# A fitted model's guesses for possibly hypothetical materials

We ran ML-r2SCAN+rVV10 on monoclinic CsS4SiSm (No. 4) and found that its single-crystal elastic constant C66 is 15.1 GPa. We ran ML-r2SCAN meta-GGA on In4Fe2Pd19Au2 (P-43n) and found that its ρ_0λ product is 17.6 ×10⁻¹⁶ Ω m². When orthorhombic Ca2Sc3Zn2 (No. 63) is calculated with ML-r2SCAN meta-GGA, the hyperbolic spectral bandwidth Δ(ħω) is 0.000 eV. We ran ML-r2SCAN shifted to the HSE06 gap on Cs4Ca3CdPb4F24 (P-1) and found that its absorption coefficient at 589 nm from direct transitions is 0.0 per μm.